# Values estimated by a neural network for real and hypothetical materials

- In₀.₇₅Al₀.₁₈₇₅Ga₀.₀₆₂₅As₀.₇₅Sb₀.₂₅–In₀.₁₂₅Al₀.₈₇₅As₀.₅₆₂₅Sb₀.₄₃₇₅ heterointerface, (001) orientation, at the in-plane lattice constant of GaSb: ML-HSE06 + SOC (remark: this method failed a lab check) conduction band offset ΔEc (positive if lower in In₀.₇₅Al₀.₁₈₇₅Ga₀.₀₆₂₅As₀.₇₅Sb₀.₂₅) 0.81 eV
- elemental antimony in R-3m, #166, dilute Si dopant: ML-r2SCAN+rVV10 solution energy relative to the elemental solute 0.69 eV
- amorphous Nb55Ba31Si10Zr4 oxynitride with 12% N: ML-r2SCAN with HSE06's shift (remark: a learned potential made the glass; this method failed a lab check) predicted Tauc band gap 3.96 eV
- VAlBaSiO₇ in Cm, #8: ML-r2SCAN electron band mass 7.6 mₑ
- MgSrAsH in R-3m, #166: ML-r2SCAN predicted energy gap 1.99 eV
- Co2B in I4/mcm, Co migration by the vacancy mechanism, path: the easiest: ML-r2SCAN on a learned potential's paths diffusion barrier 1.53 eV
- Pb(001) on TiSi(210) (FeB type): ML-r2SCAN+rVV10 (remark: this method failed a lab check) ideal work of separation (W_sep) 1.16 J/m2
- In₂AgMg in I4/mmm, #139: ML-r2SCAN enthalpy of formation -0.05 eV per atom
- zircon-type gadolinium orthovanadate, Gd self-interstitial, at the defect's most favorable μ limit: ML-r2SCAN with HSE06 band edges (remark: further charges may be stable) defect formation enthalpy with the Fermi energy at midgap 0.86 eV
- Cu₃Fe on an amorphous HfO₂ substrate: ML-r2SCAN (remark: a learned potential made the glass; this method failed a lab check) Φm,eff 4.04 eV
- BaNiAsO₅H in P2₁2₁2₁, #19: ML-HSE06 ε_inf 3.23
- monolayer MoTe2 on Sn(100): ML-r2SCAN+rVV10 with HSE06 band edges (remark: this method failed a lab check) n-type Schottky barrier height 0.56 eV
- Ga₀.₂₅Al₀.₇₅N–In₀.₀₆₂₅Al₀.₀₆₂₅Ga₀.₈₇₅N heterointerface, (10−10) orientation, at the in-plane lattice constant of AlN: ML-HSE06 + SOC (remark: this method failed a lab check) conduction band offset ΔEc (positive if lower in Al₀.₇₅Ga₀.₂₅N) -0.98 eV
- F-43m InP(111)B on P41212 TeO2(101): ML-r2SCAN+rVV10 (remark: this method failed a lab check) separation work 0.79 J/m2
- ZrO₂(111) (Fm-3m)/AlN(10-10) (P6₃mc) junction: ML-r2SCAN+rVV10 (remark: this method failed a lab check) separation work 2.06 J/m2
- WVO₄ (110) surface in I4₁md, #109, from the bulk band edges: ML-r2SCAN+U ionization potential (IP) 5.59 eV